Task: estimate the ML-r2SCAN+rVV10 with HSE06 band edges result for Al(111) on AlF3(01−12) (rhombohedral trifluoride structure).
Answer: electron barrier height 1.67 eV

Q: What does ML-r2SCAN meta-GGA give for Ca<sub>3</sub>Sc<sub>4</sub>Co<sub>3</sub>HgO<sub>15</sub> (#71)?
A: The elastic shear modulus is 72 GPa.